Note: every value here is a machine-learned estimate of the named method's result; none was calculated or measured. Some random noise has been added.

Turning to Oᵢ–Nbᵢ in diamond cubic Si, the estimated HSE06 E_b (positive if bound) for neutral pair from neutral constituents amounts to 0.4 eV.
For the (V_O + Na_i) complex in rutile GeO2 (P42/mnm), the binding energy (positive if they attract) (between neutral defects) expected from estimated HSE06 is 1.3 eV.
The table lists the estimated r2SCAN segregation energy per atom (most stable interface position minus a position inside the semiconductor) for the Ta interstitial at the interface between Ni3Sn4 and Si(001) (remark: an idealized interface) as -2.5 eV.
Checked the estimated HSE06 binding energy E_b (neutral defects, > 0 is attractive) for the V_O-Bi_O complex in zircon (ZrSiO4) and got 3.5 eV.
The estimated r2SCAN value of the segregation energy per dopant atom for interstitial Ni at the junction of Mg and Si(110) (remark: an idealized interface) is -1.0 eV.
The estimated r2SCAN value of the minimum segregation energy (interface minus semiconductor interior, at the most favourable site) for Zn at a site normally held by Si at the boundary between SiGe(110) and a film of TaB (remark: an idealized interface) is -1.0 eV.
If you need the interface segregation energy (lowest-energy interface site minus semiconductor bulk site) for the Au interstitial at the buried interface of NiSi (MnP type)-covered SiGe(110) (remark: an idealized interface), estimated r2SCAN gives about -2.4 eV.
Using estimated HSE06, we find that the binding energy E_b (positive means attraction) for neutral pair from neutral constituents for Ba on Si's site next to Ta on Ge's site in zinc-blende SiGe (F-43m, an ordered alloy) is 3.13 eV.
In estimated r2SCAN, the relaxed work of separation (cost per unit area of detaching the film, with the impurity on the more favourable face) associated with Co-ended FeSi-type CoSi(111) coated with Au(111), with 3.0 atoms of O per square nanometre at the boundary (remark: not checked against measurements) is about 1.48 J/m^2.
Checked the estimated HSE06 pairing energy (positive = bound) for neutral defects for a silver-for-tungsten substitution paired with a chlorine-for-sulfur substitution in tungstenite (WS₂) (P6₃/mmc) and got about 1.9 eV.
We report the estimated HSE06 pairing energy (neutral pair from neutral constituents, positive if bound) for a Ni dopant on an Al site adjacent to a C dopant on an As site in aluminium arsenide as -0.09 eV.
